## Be2BiCuNi2 (Cmmm)
ML-r2SCAN results
resistivity ρ at 300 K: 14.6 micro-ohm cm

## N3ScZr2 (P-3m1)
ML-r2SCAN results
resistivity ρ at 300 K: 16.2 micro-ohm cm